Machine-learning estimates, not calculations

Within surrogate HSE06, the 1NN complex of Fe at a site normally held by Hf with the K interstitial in HfO2 in Pca21 is found to have a reaction energy gain for Fe_Hf(+1) + K_i(+1) → Fe_Hf–K_i(+2) of 0.16 eV.

Br substituting for O paired with Cl replacing an O atom in β-Ga2O3 was studied in estimated HSE06, where its binding energy evaluated at mid-gap equals -0.29 eV.

S replacing a Si atom paired with a Na_i interstitial in diamond cubic Si in Fd-3m was studied in surrogate HSE06, where its binding energy (attraction positive) for S_Si(0) + Na_i(+1) + e⁻ → S_Si–Na_i(0) equals 0.78 eV.

A single Ta atom replacing W and Se on the S sublattice side by side in tungstenite (WS2) in P63/mmc was studied in ML-estimated HSE06, where its fixed-charge binding energy for Se_S(0) + Ta_W(-1) → Se_S–Ta_W(-1) equals -0.06 eV.

Within ML-predicted HSE06, the Cu_Sn-Nb_Sn complex in rutile SnO2 in P42/mnm is found to have a complex binding energy with E_F at the valence band's top of 0.06 eV.

Zn on Si's site next to interstitial Fe in α-quartz SiO2 was studied in ML-predicted HSE06, where its binding energy (positive if they attract) (Zn_Si(0) + Fe_i(+1) → Zn_Si–Fe_i(+1)) equals 3.6 eV.

The first-neighbour pair formed by Nb on the Al sublattice and the Li interstitial in α-Al2O3 was studied in estimated HSE06, where its binding energy of the pair in charge state -1 equals 1.89 eV.

A single Co interstitial next to Sr at a site normally held by In in bixbyite In2O3 was studied in ML-estimated HSE06, where its complex binding energy, Sr_In(-1) + Co_i(+3) → Sr_In–Co_i(+2) equals 1.54 eV.

Ge substituting for Al paired with Nb at an Al site in rhombohedral LaAlO3 was studied in surrogate HSE06, where its complex binding energy for total charge 0 equals 0.21 eV.

Y on the C site beside P substituting for C in cubic diamond (C) was studied in ML-HSE06, where its complex binding energy for total charge +1 equals -0.03 eV.

F occupying one Ge site and As occupying one Ge site side by side in germanium was studied in surrogate HSE06, where its binding energy for all-neutral constituents equals 1.54 eV.

Cu at an interstitial site adjacent to a single Cd atom replacing W in 2H-WSe2 was studied in ML-HSE06, where its binding energy (attraction positive) for Cd_W(-1) + Cu_i(+1) → Cd_W–Cu_i(0) equals 0.69 eV.

Within ML-HSE06, Ag substituting for Mo immediately neighbouring the O_S substitutional defect in molybdenite (MoS2) in P63/mmc is found to have a defect-pair binding energy for Ag_Mo(0) + O_S(0) → Ag_Mo–O_S(0) of 0.47 eV.

A nearest-neighbor pair of substitutional In on the Zr sublattice and a Be_Zr substitution in Hf0.5Zr0.5O2 in hafnia's polar orthorhombic form, with Hf and Zr in alternate (001) planes was studied in surrogate HSE06, where its binding energy (positive if they attract) (Be_Zr(0) + In_Zr(-1) → Be_Zr–In_Zr(-1)) equals 0.9 eV.

A Nb_Si substitution beside substitutional B on the Si sublattice in sinoite (Si2N2O) was studied in ML-HSE06, where its pair binding energy at total charge +1 equals 0.45 eV.

Sn in place of one Zn atom beside Ge replacing a Zn atom in wurtzite ZnO in P63mc was studied in estimated HSE06, where its pair binding energy (Ge_Zn(0) + Sn_Zn(+1) → Ge_Zn–Sn_Zn(+1)) equals 0.26 eV.